# Neural-network predictions (not first-principles results)

a MgTiO$_{3}$ (10$\bar{1}$4) [R$\bar{3}$]/Mg$_{2}$Si (110) [Fm$\bar{3}$m] junction was studied in ML-r²SCAN+rVV10 with HSE06 band edges, where its valence band lineup (MgTiO$_{3}$ measured from Mg$_{2}$Si) equals -4.36 eV.
a Cu$_{2}$GeSe$_{3}$ (010) [Cc]/RbTbSe$_{2}$ (10$\bar{1}$1) [R$\bar{3}$m] junction was studied in ML-r²SCAN+rVV10 with HSE06 band edges (remark: 4f levels left out), where its valence band lineup (Cu$_{2}$GeSe$_{3}$ measured from RbTbSe$_{2}$) equals 0.58 eV.
R-3m RbLaS₂ (10-11) deposited on R-3m Ba₃As₂O₈ (01-12), lattice match 2 was studied in ML-r²SCAN+rVV10 with HSE06 band edges, where its valence band lineup (RbLaS$_{2}$ measured from Ba$_{3}$As$_{2}$O$_{8}$) equals 2.11 eV.
Within ML-r²SCAN+rVV10 with HSE06 band edges, a BaSnO$_{3}$ (100) [Pm$\bar{3}$m]/LiZnP (110) [F$\bar{4}$3m] junction is found to have a valence band lineup (BaSnO$_{3}$ measured from LiZnP) of -2.80 eV.
a Ta$_{2}$O$_{5}$ (100) [C2/c]/GeS (001) [Pnma] junction was studied in ML-r²SCAN+rVV10 with HSE06 band edges, where its valence band lineup (Ta$_{2}$O$_{5}$ measured from GeS) equals -3.33 eV.
P4/nmm CaHCl(001) on I-4 Cu2ZnSnS4(001), fit 3 was studied in ML-r²SCAN+rVV10 with HSE06 band edges, where its valence band lineup (CaHCl measured from Cu$_{2}$ZnSnS$_{4}$) equals -2.11 eV.
a MoO$_{3}$ (100) [Pnma]/MoSe$_{2}$ (0001) [P6$_{3}$/mmc] junction was studied in ML-r²SCAN+rVV10 with HSE06 band edges, where its valence band lineup (MoO$_{3}$ measured from MoSe$_{2}$) equals -2.73 eV.
Within ML-r²SCAN+rVV10 with HSE06 band edges, a ZnSe (110) [F$\bar{4}$3m]/SrZn$_{2}$P$_{2}$ (0001) [P$\bar{3}$m1] junction, coincidence cell 2 is found to have a valence band lineup (ZnSe measured from SrZn$_{2}$P$_{2}$) of -0.72 eV.
Within ML-r²SCAN+rVV10 with HSE06 band edges, a Na$_{3}$OCl (100) [Pm$\bar{3}$m]/CsAu (110) [Pm$\bar{3}$m] junction is found to have a valence band lineup (Na$_{3}$OCl measured from CsAu) of -1.71 eV.
Within ML-r²SCAN+rVV10 with HSE06 band edges, a Si$_{2}$N$_{2}$O (100) [Cmc2$_{1}$]/Sr$_{2}$Nb$_{2}$O$_{7}$ (010) [Cmc2$_{1}$] junction, coincidence cell 2 is found to have a valence band lineup (Si$_{2}$N$_{2}$O measured from Sr$_{2}$Nb$_{2}$O$_{7}$) of 0.51 eV.
Within ML-r²SCAN+rVV10 with HSE06 band edges, a Ba$_{2}$ZnSb$_{2}$ (110) [Ibam]/Li$_{3}$TaO$_{4}$ (001) [C2/c] junction is found to have a valence band lineup (Ba$_{2}$ZnSb$_{2}$ measured from Li$_{3}$TaO$_{4}$) of 4.76 eV.
Fm-3m CdF2(110) on R-3m CuAlO2(01-12) was studied in ML-r²SCAN+rVV10 with HSE06 band edges, where its valence band lineup (CdF$_{2}$ measured from CuAlO$_{2}$) equals -4.04 eV.
a GaN (110) [F$\bar{4}$3m]/SrSnO$_{3}$ (001) [Pnma] junction was studied in ML-r²SCAN+rVV10 with HSE06 band edges, where its valence band lineup (GaN measured from SrSnO$_{3}$) equals 1.75 eV.
a LaOF (100) [P4/nmm]/Ba$_{2}$ZnN$_{2}$ (101) [I4/mmm] junction was studied in ML-r²SCAN+rVV10 with HSE06 band edges, where its valence band lineup (LaOF measured from Ba$_{2}$ZnN$_{2}$) equals -2.84 eV.
Within ML-r²SCAN+rVV10 with HSE06 band edges, F-43m GaAs(110) on Fm-3m MnO(100) is found to have a valence band lineup (GaAs measured from MnO) of 0.56 eV.
P3121 BiPO4(0001) on Pm-3m KMnF3(100) was studied in ML-r²SCAN+rVV10 with HSE06 band edges, where its valence band lineup (BiPO$_{4}$ measured from KMnF$_{3}$) equals -1.49 eV.